ML-r²SCAN predicts that W$_2$CoPd (P$\bar{1}$) has an E$_f$ of 0.1 eV/atom.
ML-r²SCAN gives NaMgIrF$_6$ (P$\bar{3}$1c) an E$_f$ of -2.6 eV/atom.